Output of a DFT surrogate for materials that may not exist.

ML-DFT (r2SCAN) predicts that Sr₃LaTi₃O₅ (P4/mmm) has an unscreened plasma frequency of 2.00 eV.

ML-DFT (r2SCAN) predicts that Li₃SbS₄ (Pmn2₁) has a bulk modulus K of 30.4 GPa.